Approximate values from a learned model for possibly hypothetical materials (not simulated directly)

According to ML-r²SCAN+rVV10, the (02-21) surface of BaSn2S2 in P-3m1 has a surface energy of 0.48 J/m2.

According to ML-r²SCAN+rVV10, the (0001) surface of Tm2GaSiSe4 in P-3m1 has a surface energy of 0.12 J/m2.